Properties predicted by machine learning for real and hypothetical materials (not simulated directly).

Q: What does ML-r2SCAN meta-GGA give for a Ru2ScSb(111) slab (P4/mmm, #123)?
A: The WF is 4.10 eV.

Task: estimate the ML model of a dielectric-dependent hybrid+SOC result for the β-Ga1.25Al0.75O3/β-In0.25Al0.75GaO3 heterojunction (substrate: β-Ga2O3(010)) (remark: this method failed a lab check).
Answer: valence band offset of β-Al0.75Ga1.25O3 with respect to β-Al0.75In0.25GaO3 0.00 eV

Task: estimate the ML-r2SCAN+rVV10 result for As0.38S0.31Se0.27Ge0.04 glass (remark: a learned potential made the glass).
Answer: Young modulus 15.0 GPa

Task: estimate the ML-r2SCAN+rVV10 result for a stack of two Bi2SbTe2 monolayers (remark: this method failed a lab check).
Answer: work of separation W_sep 0.339 J/m2

Q: What does ML-r2SCAN+rVV10 give for CuInSn2SiN4 (R3m, #160)?
A: The Tr(κ_L)/3 of the isotopically pure material at 300 K (BTE, r2SCAN functional) is 10.0 W/m·K.

Task: estimate the ML-r2SCAN+rVV10 result for BiOI(001)/SrTiO3(100), lattice match 3 (remark: this method failed a lab check).
Answer: W_sep 0.38 J/m2

Q: What does ML-r2SCAN meta-GGA give for CaNiCuSi (R3m, #160)?
A: The E_form is -0.43 eV per atom.

Q: What does ML-r2SCAN with HSE06's shift give for Ge0.49Si0.3Zr0.21OxNy glass (N/(N+O) = 0.33) (remark: a learned potential made the glass; this method failed a lab check)?
A: The estimated optical gap E_opt from Tauc extrapolation is 3.82 eV.

Q: What does ML-r2SCAN meta-GGA give for a TmRe2B2(001) slab (I4/mmm, #139)?
A: The surface energy γ is 2.36 J/m2.

Q: What does ML-r2SCAN meta-GGA give for amorphous W60Ca33Ta7 (remark: a learned potential made the glass)?
A: The per-atom formation energy is 0.50 eV per atom.

Q: What does ML-HSE06+SOC give for In0.3125Al0.6875As/Al0.6875Ga0.3125As0.3125Sb0.6875 on InAs0.0625P0.9375(001) (remark: this method failed a lab check)?
A: The valence band offset of In0.3125Al0.6875As with respect to Al0.6875Ga0.3125As0.3125Sb0.6875 is -0.61 eV.

Q: What does ML-r2SCAN meta-GGA give for Si0.43La0.24Al0.17Sr0.16O1.64 glass (remark: a learned potential made the glass)?
A: The DC dielectric constant is 10.8.